These calculated values have been blurred a little, so none is exact

Within approximate HSE, N on O's site next to N on O's site in ZrSiO4 (I41/amd) is found to have a (0/−2) defect level above the top of the valence band of 3.75 eV.